# Machine-learning estimates for possibly hypothetical materials (not simulated directly)

When Sr3Nd3Sc3PRh3S15 in P63mc is calculated with ML-hybrid DFT (HSE06) (remark: 4f levels left out), the estimated electronic band gap is 1.94 eV.
We ran ML-DD-r²SCANH with spin-orbit coupling on S1 Se2 Sn3 in No. 62 and found that its estimated electronic band gap is 1.08 eV.
When Ga5 O12 Sc3 in No. 230 is calculated with ML-GW (G0W0@r²SCAN), the estimated electronic band gap is 6.21 eV.
We ran ML-HSEsol on Bi1 Ga2 In1 N4 in No. 31 and found that its estimated electronic band gap is 1.61 eV.
We ran ML-hybrid DFT (HSE06) on La3 Mg1 Y2 in No. 123 and found that its estimated electronic band gap is 0.00 eV.
We ran ML-DD-RSH-CAM on Ca2 O8 Ti3 in No. 12 and found that its estimated electronic band gap is 5.77 eV.
We ran ML-hybrid DFT (HSE06) on In7 La3 S16 Sr3 Te6 in No. 12 and found that its estimated electronic band gap is 1.27 eV.
When Mn2 Te8 Zr3 in No. 156 is calculated with ML-hybrid DFT (HSE06), the estimated electronic band gap is 0.00 eV.
When Bi6 O12 Sb1 in No. 148 is calculated with ML-hybrid DFT (HSE06), the estimated electronic band gap is 0.00 eV.
We ran ML-hybrid DFT (HSE06) on C2 Co6 Ga1 Mn1 Nb2 O22 in No. 3 and found that its estimated electronic band gap is 1.84 eV.
When La1 S2 Se10 Y7 in No. 12 is calculated with ML-G0W0 with spin-orbit coupling, the estimated electronic band gap is 2.42 eV.
We ran ML-hybrid DFT (HSE06) on Al2 F2 O5 Sr3 in No. 99 and found that its estimated electronic band gap is 5.02 eV.